# Neural-network predictions for possibly hypothetical materials (not simulated directly)

Task: estimate the ML-RPBE result for a (010)-oriented Cu₃Ca₂ surface [Immm, no. 71].
Answer: adsorption energy of atomic carbon at the GGA-RPBE level 2.91 eV

Q: What does ML-r2SCAN with HSE06's shift give for amorphous LaBOxNy (La:B = 57:43, O:N = 23:77) (remark: a learned potential made the glass; this method failed a lab check)?
A: The estimated E_Tauc is 3.20 eV.

Q: What does ML-r2SCAN+rVV10 with HSE06 band edges give for C2/c BiVO4(010) on Fm-3m LiCl(100)?
A: The valence band offset ΔE_v (positive if lower in LiCl) is 0.16 eV.

Task: estimate the ML-r2SCAN result for the (100) surface of Lu2(SO4)(SO3)2 [C2/c].
Answer: valence band maximum below the vacuum level 7.30 eV

Task: estimate the ML-r2SCAN result for TeZr₆As₂H₁₈Cl₄ [P2₁/c, no. 14].
Answer: r2SCAN-calculated ε_inf 6.80

Q: What does ML-r2SCAN give for MgBa₄SeS₄ [I4/m, no. 87]?
A: The low-frequency dielectric constant is 14.7.

Q: What does ML-r2SCAN+rVV10 give for 30.8In₂O₃–46.2SnO₂–23.1Ga₂O₃ glass (mol%) (remark: a learned potential made the glass)?
A: The formation energy relative to the pure elements is -1.83 eV atom⁻¹.

Task: estimate the ML-HSE06 result for Ge₁₉Ga₂₁S₄₅Se₁₅ glass (remark: a learned potential made the glass).
Answer: estimated band gap excluding tail states 2.68 eV

Task: estimate the ML-r2SCAN+D3 result for Ge₂₃As₁₉Ga₁₀S₄₈ glass (remark: a learned potential made the glass).
Answer: estimated band gap excluding tail states 1.76 eV

Task: estimate the ML-HSE06 on a learned potential's paths result for S diffusion via vacancies in magnesium sulphide (MgS) [Pnma, no. 62] (ion charge: -2, path: the easiest).
Answer: barrier height for migration 1.11 eV

Q: What does ML-r2SCAN+rVV10 give for BiSc₃Y₃SbS₁₂ [Pnma, no. 62]?
A: The rigidity modulus is 37.0 GPa.

Task: estimate the ML-r2SCAN+rVV10 result for strontium perrhenate (SrRe₂O₈) [P3̄m1, no. 164].
Answer: effective mass of electrons 2.20 mₑ

Q: What does ML-r2SCAN give for Ni₂CuZn₆Sc₃ [P6̄, no. 174]?
A: The unscreened plasma frequency is 3.67 eV.

Q: What does ML-r2SCAN give for HfTa2O7 [Pa-3]?
A: The K_0 is 99 GPa.

Task: estimate the ML-r2SCAN result for GeIrTe [Pca2₁, no. 29].
Answer: K_0 136 GPa

Q: What does ML-r2SCAN+rVV10 with HSE06 band edges give for As on S's site in ZrS3 [P21/m] (remark: further charges may be stable)?
A: The transition level ε(+1/0) measured from the VBM is 1.07 eV.

Task: estimate the ML-r2SCAN result for NpSc₃Na₄S₈ [R3̄m, no. 166].
Answer: effective mass of electrons 0.68 mₑ

Task: estimate the ML-r2SCAN+rVV10 with HSE06 band edges result for Fm-3m SrF2(110) on P213 ZrOS(100).
Answer: valence band offset ΔE_v (positive if lower in ZrOS) -4.36 eV

Task: estimate the ML-r2SCAN+rVV10 result for a NaI (110)/trigonal GeO₂ (101̄0) junction, coincidence cell 4 (remark: this method failed a lab check).
Answer: work of separation per unit area 0.86 J m-2

Task: estimate the ML-r2SCAN result for a neutral N vacancy in YAlN2 [Pnma] (N-rich).
Answer: defect formation enthalpy ΔH_f 3.84 eV

Q: What does ML-r2SCAN give for the O_Ni + Ni_O antisite pair in Ni₃YO₉ [R32, no. 155] (charge: 0)?
A: The antisite pair formation energy (nearby sites) is 3.32 eV.

Task: estimate the ML-r2SCAN result for dilute-limit Ir incorporation in titanium (Ti) [I4̄3m, no. 217].
Answer: solution energy referenced to the solute's elemental chemical potential -1.87 eV

Q: What does ML-r2SCAN+rVV10 give for 37.3La₂O₃–50.7ZrO₂–11.9Al₂O₃ glass (mol%) (remark: a learned potential made the glass)?
A: The elastic modulus is 101 GPa.

Task: estimate the ML-r2SCAN result for NiMn₄Hf₅ [P4/mmm, no. 123].
Answer: ΔH_f -0.09 eV atom⁻¹